1. crystalline RuTa on amorphous Al2O3: ML-r2SCAN (remark: a learned potential made the glass) work of separation W_sep without relaxation 3.14 J m-2
2. amorphous In78Hf22 oxide: ML-r2SCAN (remark: a learned potential made the glass) static relative permittivity 17.3
3. fcc Al(100)/cubic NbRuSb(110) interface: ML-r2SCAN+rVV10 with HSE06 band edges (remark: this method failed a lab check) barrier height ΦBn 0.21 eV
4. Cu(001) on PdCoO2(01−12) (delafossite structure): ML-r2SCAN+rVV10 (remark: this method failed a lab check) interface separation energy 2.21 J m-2
5. lithium in rhodium at 650 K: ML-r2SCAN grain-boundary segregation free energy ΔG_seg -0.27 eV
6. gallium selenide (Ga2Se5) (space group I4/m): ML-HSE06 ε_inf 9.5
7. ordered NaBa0.5Sr0.5Br3 (space group R3): ML-r2SCAN+rVV10 electron effective mass m* 0.38 m_0
8. lanthanum chromium palladium carbide (LaCr2Pd2C) (space group P4/mmm): ML-r2SCAN intrinsic resistivity at 300 K 55 micro-ohm cm
9. ZrCuNiZn (space group F-43m): ML-r2SCAN plasma frequency ωp 4.59 eV
10. Y(CN2)Cl (space group Cmcm), N vacancy: ML-r2SCAN with HSE06 band edges (remark: further charges may be stable) (0/−) CTL above the VBM 3.87 eV
11. film of tetragonal Sn(110) on orthorhombic BaSiO3(001): ML-r2SCAN+rVV10 (remark: this method failed a lab check) work of separation per unit area 0.52 J m-2
12. BaLi2As2Se2S3 (space group R3m): ML-HSE06 predicted electronic band gap 1.80 eV